README: all listed values are machine-learned estimates of what the stated method would give and should not be cited as calculations or measurements. Some random noise has been added.

Density functional theory with estimated HSE06 puts the defect binding energy (pair and separate parts all uncharged, positive means bound) for the nearest-neighbour pair of the As_Ge substitutional defect and the V_Ge defect in SiGe, ordered as zinc blende (the real alloy is random) at about 1.4 eV.
In this work, the relaxed work of separation (impurity left on the energetically preferred surface) for the Pt(001)/MgO(110) (rock salt structure) junction incorporating 0.55 ML of Zr (remark: this method failed a lab check: a work of adhesion's change between two substrates) at the estimated r2SCAN+rVV10 level is 2.6 J/m².
In this work, the work of separation (relaxed separated slabs minus the joined interface, per unit area, with the impurity on its preferred side) for the In(101)/C49-type ZrSi2(001) interface with 7.3 atoms/nm² of C (remark: not checked against measurements) at the estimated r2SCAN level is 0.6 J/m².
In estimated r2SCAN, the interface segregation energy (referenced to the dopant inside the semiconductor, negative if the best interface site attracts it) associated with the Nb_i defect at the interface of PtSn4 (relaxed from COD 1522862) on Si(110) (remark: an idealized interface) is -1.33 eV.
The short answer is that the estimated r2SCAN dopant segregation energy (best interface site relative to the semiconductor interior, negative if the interface is preferred) for substitutional P on the Si site at the interface that Si(001) forms with Hf5Ga3 (remark: an idealized interface) is -1.7 eV.
The value we adopt for the estimated HSE06 complex binding energy (sum of the two neutral formation energies minus that of the neutral pair) of the 1NN complex of In on the Si sublattice with a single Nb atom replacing Si in silicon is 2.0 eV.
The estimated HSE06 defect-pair binding energy (all species neutral, positive for attraction) for one Zr atom in place of a host Si atom with interstitial Li as its nearest neighbour in silicon is about 0.7 eV.
When W2B(101) (CuAl2 structure) coated with Sb(0001), with F at a coverage of 1.33 ML at the boundary (remark: this method has passed no lab check, and failed one on pairs that react) is treated with estimated r2SCAN+rVV10, the impurity-modified work of separation is 0.44 J/m2.
Modelling the nearest-neighbour configuration of the Pd-on-Zr substitution and Si occupying one O site in ZrO2 with estimated HSE06, one finds that the neutral-pair binding energy is 3.8 eV.
Estimated r2SCAN+rVV10 puts the relaxed interfacial work of separation for an overlayer of W(110) on YF3(001) (β-YF3 structure) with Cr at an areal density of 4.6 nm^-2 at the buried interface (remark: this method failed a lab check: a work of adhesion's change between two substrates) at 1.3 J/m2.
The complex binding energy (sum of the two neutral formation energies minus that of the neutral pair) for the nearest-neighbour pair of one B atom in an interstitial position and a single S atom replacing O in anatase TiO2, according to estimated HSE06, is about 0.0 eV.
Applied to Cu at an interstitial site at the buried interface of Ni-covered Si(001) (remark: an idealized interface), estimated r2SCAN gives the segregation energy (energy change on moving the dopant from inside the semiconductor to its most stable interface site) as about -2.1 eV.
[estimated r2SCAN] The dopant segregation energy for Ga occupying one Si site at the interface that SiGe(001) forms with amorphous Dy0.9Si0.1O1.55 (remark: an idealized interface; a learned potential made the glass) is -0.1 eV.
The value we adopt for the estimated HSE06 binding energy (neutral pair relative to its separate neutral parts, positive if bound) of an adsorbed Mo atom directly beside an extra Li atom on the monolayer in monolayer WS2 is 1.0 eV.
Estimated HSE06 predicts the pair binding energy for rock-salt MgO in which a vacancy left by a missing O atom has captured an extra Cl atom between lattice sites (remark: all defects neutral) to be about 10.38 eV.
As for the Bi(0001)/Al-ended 211 MAX-type V2AlC(0001) junction incorporating an amount of Cl equivalent to 1.43 ML (remark: not checked against measurements), the work of separation (relaxed, with the impurity staying on whichever surface gives the lower energy) with estimated r2SCAN comes out at about 0.0 J/m².
Density functional theory with estimated HSE06 puts the incremental binding energy (separate cluster and interstitial minus the combined complex, all neutral) for the complex formed when a single vanadium interstitial joins a vacancy with two Bi on neighbouring lattice sites in Ge (Fd-3m) at about 1.9 eV.
